Estimates, from a fitted model

compound | ML-estimated mean atomic volume [Å³]
La3Cd3Ga3As8: 24.7
La2Mo2O9: 13.84
MgH7C6I2ON: 14.77
Nb14O5: 14.73
NaV2AuO7: 13.92
CsGeBiSe4: 32.2
triclinic K9Al3C12O32F2 [P-1, no. 2]: 13.14
trigonal GdSiBTe5 [P3_1, no. 144]: 28.6